Estimates, from a fitted model

ML-estimated low-frequency dielectric constant:
N7O22Pr3: 6.6
Ru0.25C0.25Hf0.2Zr0.05Sn0.25O2: 13.4
Eu4O12Ta3: 28.0
K2CaP4O12: 5.7
BaCa2Si2H2O8: 10.0
NbNdO6Sr2: 30.7
B2BaNiO5: 8.6
CuCr0.76Mn1.24O4: 14.7
LiCr0.64Mn1.36S4: 13.1
GeNiS3 (R-3c, #167): 10.2